Estimated by a model fitted to DFT

{"formula": "cubic TaIr3(100)/monoclinic Hf2Te(100) interface", "xc": "estimated r2SCAN+rVV10", "interface separation energy [J/m^2]": 3.73}
{"formula": "hexagonal Ho(0001)/monoclinic Pt3Si(110) interface", "xc": "estimated r2SCAN+rVV10", "interface separation energy [J/m^2]": 4.4}
{"formula": "cubic TiN(100)/hexagonal CaAgP(10-10) interface", "xc": "estimated r2SCAN+rVV10", "remark": "this method failed a lab check: work of separation", "interface separation energy [J/m^2]": 1.14}
{"formula": "hexagonal Ti(10-11)/tetragonal Ca4As2O(101) interface", "xc": "estimated r2SCAN+rVV10", "remark": "this method failed a lab check: work of separation", "interface separation energy [J/m^2]": 1.76}